Machine-learning estimates, not calculations

Task: estimate the ML-estimated HSE06 hybrid DFT result for La on Ga's site next to Li on Ga's site in wurtzite GaN in P63mc (remark: shallow levels aren't counted).
Answer: (2-/-) thermodynamic transition level above the valence band edge 1.52 eV

Task: estimate the surrogate r2SCAN meta-GGA result for interstitial vanadium diffusion in monoclinic ZrO$_{2}$ (q = +3).
Answer: migration barrier 2.37 eV

Q: What does surrogate HSE06 hybrid DFT give for substitutional nitrogen on the oxygen site next to an interstitial vanadium atom in bixbyite In$_{2}$O$_{3}$ in Ia-3?
A: The association energy for (N$_{O}$-vanadium$_{i}$)$^{••••••}$ formed from N$_{O}^{•••}$ + vanadium$_{i}^{•••}$ (positive if bound) is -2.2 eV.

Q: What does estimated HSE06 hybrid DFT give for the magnesium-manganese pair (MgSi–MnHf) in hafnon (HfSiO$_{4}$) (remark: shallow levels aren't counted)?
A: The (0/+) thermodynamic transition level above the valence band edge is 0.97 eV.